A fitted model's guesses for real and hypothetical materials (not calculations):

We ran ML-r2SCAN+U shifted to the HSE06 gap on Ba<sub>2</sub>GaFeO<sub>5</sub> (P2<sub>1</sub>/c) and found that its ideal solar conversion efficiency of a 0.5 micron thick PV cell without phonon-assisted absorption is 0 %.
When CsMnSc<sub>2</sub>(PO<sub>4</sub>)<sub>3</sub> (C2/c) is calculated with ML-r2SCAN+U shifted to the HSE06 gap, the ideal solar conversion efficiency of a 0.5 micron thick PV cell without phonon-assisted absorption is 0 %.
When TlSn<sub>2</sub>NbO<sub>8</sub> (Cmmm) is calculated with ML-r2SCAN shifted to the HSE06 gap, the ideal solar conversion efficiency of a 0.5 micron thick PV cell without phonon-assisted absorption is 1 %.
We ran ML-r2SCAN+rVV10 shifted to the HSE06 gap on Sr5HgSe6 (C2/m) and found that its ideal solar conversion efficiency of a 0.5 micron thick PV cell without phonon-assisted absorption is 13 %.
When FeHf<sub>2</sub>S<sub>5</sub> (C2/c) is calculated with ML-r2SCAN shifted to the HSE06 gap, the ideal solar conversion efficiency of a 0.5 micron thick PV cell without phonon-assisted absorption is 22 %.
We ran ML-r2SCAN shifted to the HSE06 gap on PbZn4BiAsO10 (Pnma) and found that its ideal solar conversion efficiency of a 0.5 micron thick PV cell without phonon-assisted absorption is 4 %.
When Rb<sub>8</sub>Ba<sub>7</sub>SrSe<sub>8</sub>O<sub>48</sub> (Fdd2) is calculated with ML-r2SCAN+U shifted to the HSE06 gap, the ideal solar conversion efficiency of a 0.5 micron thick PV cell without phonon-assisted absorption is 0 %.
We ran ML-r2SCAN+rVV10 shifted to the HSE06 gap on Re<sub>2</sub>O<sub>4</sub>F<sub>5</sub> (P1) and found that its ideal solar conversion efficiency of a 0.5 micron thick PV cell without phonon-assisted absorption is 7 %.
When SrCaHgP2 (Cmc21) is calculated with ML-r2SCAN+rVV10 shifted to the HSE06 gap, the ideal solar conversion efficiency of a 0.5 micron thick PV cell without phonon-assisted absorption is 27 %.
We ran ML-r2SCAN+rVV10 shifted to the HSE06 gap on Fr4Na3Li3Br5Cl5 (Pmc21) and found that its ideal solar conversion efficiency of a 0.5 micron thick PV cell without phonon-assisted absorption is 0 %.
When Rb<sub>3</sub>Ca<sub>2</sub>UO<sub>6</sub> (P2<sub>1</sub>/c) is calculated with ML-r2SCAN+U shifted to the HSE06 gap, the ideal solar conversion efficiency of a 0.5 micron thick PV cell without phonon-assisted absorption is 0 %.
We ran ML-r2SCAN+rVV10 shifted to the HSE06 gap on Zn<sub>2</sub>TeS (I-42d) and found that its ideal solar conversion efficiency of a 0.5 micron thick PV cell without phonon-assisted absorption is 11 %.
We ran ML-r2SCAN+rVV10 shifted to the HSE06 gap on Rb<sub>16</sub>Y<sub>2</sub>Se<sub>3</sub>S<sub>8</sub> (R3m) and found that its ideal solar conversion efficiency of a 0.5 micron thick PV cell without phonon-assisted absorption is 3 %.
We ran ML-r2SCAN shifted to the HSE06 gap on SmMoO<sub>4</sub>Br (P-1) and found that its ideal solar conversion efficiency of a 0.5 micron thick PV cell without phonon-assisted absorption is 1 %.
When Mg<sub>5</sub>In<sub>3</sub>Te<sub>2</sub>Mo<sub>2</sub>P<sub>3</sub>O<sub>27</sub> (P-1) is calculated with ML-r2SCAN+rVV10 shifted to the HSE06 gap, the ideal solar conversion efficiency of a 0.5 micron thick PV cell without phonon-assisted absorption is 0 %.
We ran ML-r2SCAN+rVV10 shifted to the HSE06 gap on Cd<sub>2</sub>TeS (R3m) and found that its ideal solar conversion efficiency of a 0.5 micron thick PV cell without phonon-assisted absorption is 23 %.
When RbRu(NH<sub>3</sub>)<sub>6</sub>(ClO<sub>4</sub>)<sub>2</sub>Cl<sub>2</sub> (R-3) is calculated with ML-r2SCAN+rVV10 shifted to the HSE06 gap, the ideal solar conversion efficiency of a 0.5 micron thick PV cell without phonon-assisted absorption is 0 %.
When Mg<sub>3</sub>VCl<sub>8</sub> (P-6m2) is calculated with ML-r2SCAN+U+rVV10 shifted to the HSE06 gap, the ideal solar conversion efficiency of a 0.5 micron thick PV cell without phonon-assisted absorption is 0 %.
We ran ML-r2SCAN+rVV10 shifted to the HSE06 gap on SrIn2Cl2F2 (C2/m) and found that its ideal solar conversion efficiency of a 0.5 micron thick PV cell without phonon-assisted absorption is 3 %.
When Se<sub>4</sub>H<sub>11</sub>BBrF<sub>4</sub>N (P2<sub>1</sub>/m) is calculated with ML-r2SCAN+rVV10 shifted to the HSE06 gap, the ideal solar conversion efficiency of a 0.5 micron thick PV cell without phonon-assisted absorption is 0 %.
We ran ML-r2SCAN+rVV10 shifted to the HSE06 gap on Na<sub>4</sub>InIr<sub>3</sub>S<sub>8</sub> (Pmm2) and found that its ideal solar conversion efficiency of a 0.5 micron thick PV cell without phonon-assisted absorption is 17 %.
When Tl<sub>2</sub>AgMgF<sub>6</sub> (I4/mmm) is calculated with ML-r2SCAN shifted to the HSE06 gap, the ideal solar conversion efficiency of a 0.5 micron thick PV cell without phonon-assisted absorption is 16 %.
When Ni5(Se2O5)2(HSeO3)2Cl4 (C2/c) is calculated with ML-r2SCAN+U shifted to the HSE06 gap, the ideal solar conversion efficiency of a 0.5 micron thick PV cell without phonon-assisted absorption is 0 %.
When C14H30N8O4Pt (P-1) is calculated with ML-r2SCAN+rVV10 shifted to the HSE06 gap, the ideal solar conversion efficiency of a 0.5 micron thick PV cell without phonon-assisted absorption is 0 %.